Values estimated by a neural network

Crystal, Space group, Case, Functional, Remark, (0/-) charge transition level above the VBM [eV]
SrCa2O3, "P-3m1, no. 164", substitutional Zn impurity at the Ca site, ML-HSE06, further charges may be stable, 4.78
AuInMoS4, P21, S vacancy, ML-r²SCAN+rVV10 with HSE06 band edges, further charges may be stable, 1.12
Ca2GaO2N, "P42/mnm, no. 136", N antisite on the O site, ML-r²SCAN with HSE06 band edges, further charges may be stable, 0.87
CaH2P2O7, "C2/c, no. 15", substitutional Li impurity at the Ca site, ML-HSE06, further charges may be stable, 1.26
Sr2AlGeP, "P21/m, no. 11", substitutional Ni impurity at the Al site, ML-HSE06, further charges may be stable, 0.25
Li2CaTe2, P-3m1, N on Te's site, ML-HSE06, further charges may be stable, 0.48
HgBe2Te3, "Fdd2, no. 43", Be vacancy, ML-HSE06, further charges may be stable, 0.25
Zn2SnSe4, "I-4, no. 82", substitutional Al impurity at the Sn site, ML-HSE06, further charges may be stable, 0.14
Li2YAlS4, "I-42m, no. 121", substitutional N impurity at the S site, ML-r²SCAN with HSE06 band edges, further charges may be stable, 0.85
GaTaO4, "P2/c, no. 13", interstitial H, ML-HSE06, further charges may be stable, 4.81
BaSe, Fm-3m, N on Se's site, ML-HSE06, further charges may be stable, 1.81
Tm4Si2O7S3, "I41/amd, no. 141", Tm vacancy, ML-HSE06, further charges may be stable; 4f levels left out, 0.63
K2HfH6, "P-62m, no. 189", substitutional Al impurity at the K site, ML-DD-RSH-CAM, further charges may be stable, 5.29
Mg2Zn3SeS4, "I-4m2, no. 119", substitutional As impurity at the Se site, ML-HSE06, further charges may be stable, 1.44
CaF2, Fm-3m, O on F's site, ML-HSE06, further charges may be stable, 4.26
K2Ge(NH2)6, "R-3, no. 148", K vacancy, ML-r²SCAN with HSE06 band edges, further charges may be stable, 1.71
SrAg2SnSeS3, "P1, no. 1", Sr vacancy, ML-r²SCAN+rVV10 with HSE06 band edges, further charges may be stable, 0.02
orthorhombic KCaF3, "Pnma, no. 62", substitutional O impurity at the F site, ML-r²SCAN with HSE06 band edges, further charges may be stable, 4.81
GaSnBrCl4, C2/m, Cl vacancy, ML-r²SCAN+rVV10 with HSE06 band edges, further charges may be stable, 2.13
Li4Ca2MgSi2N6, "C2/m, no. 12", substitutional Na impurity at the Ca site, ML-r²SCAN with HSE06 band edges, further charges may be stable, 0.84
KCu2NbSe4, Ama2, Tb on Cu's site, ML-r²SCAN+rVV10 with HSE06 band edges, further charges may be stable; 4f levels left out, 1.99
ordered Sr0.5Ca0.5P, "P-62m, no. 189", substitutional N impurity at the P site, ML-r²SCAN+rVV10 with HSE06 band edges, further charges may be stable, 0.99
CuBi2Ta2O9, "Cmc21, no. 36", Ta vacancy, ML-r²SCAN with HSE06 band edges, further charges may be stable, 1.12
Ba2InGaO5, "Imma, no. 74", substitutional N impurity at the O site, ML-HSE06, further charges may be stable, 1.29
ordered Cd0.5Zn0.5Te, "I-42d, no. 122", substitutional Li impurity at the Cd site, ML-DD-RSH-CAM, further charges may be stable, 0.04
NaAsSe2, Cc, Si on As's site, ML-DD-RSH-CAM, further charges may be stable, 1.24
SbI3, "R-3, no. 148", substitutional Te impurity at the Sb site, ML-r²SCAN+rVV10 with HSE06 band edges, further charges may be stable, 1.33
Ba3Te2O9, "P63/mmc, no. 194", substitutional Ga impurity at the Ba site, ML-r²SCAN with HSE06 band edges, further charges may be stable, 2.72
SiV2O7, "P63/m, no. 176", substitutional N impurity at the O site, ML-r²SCAN with HSE06 band edges, further charges may be stable, 2.16
Na3Ag3W2O6F6, R-3, Ta on W's site, ML-HSE06, further charges may be stable, 0.85
ZnZrN2, I41/amd, interstitial N, ML-r²SCAN with HSE06 band edges, further charges may be stable, 0.95
InGa2AlS4, P3m1, S on Al's site, ML-r²SCAN with HSE06 band edges, further charges may be stable, 0.63